These calculated values have been blurred a little, so none is exact

## monoclinic HfO2 [P21/c], Mg_Hf substitution beside Lu at a Hf site
approximate HSE06 results
remark: the host may rearrange around Lu_Hf–Mg_Hf(+2); the host may rearrange around Lu_Hf–Mg_Hf(+1)
+2/+1 level, VBM-referenced: -0.07 eV